Neural-network predictions (not simulated directly)

ML-DFT-r2SCAN run on CaBe4FeCuSi (space group Imm2) finished: universal anisotropy index = 0.38
ML-DFT-r2SCAN run on SrCaW2O8 (space group I-4) finished: electron Frohlich coupling = 5.5